Machine-learning estimates, not calculations

surrogate HSE06 predicts that Se occupying one O site directly beside F occupying one O site in HfO2 [Pca21] (remark: shallow levels aren't counted) has a +3/+1 level relative to the VBM of 1.6 eV.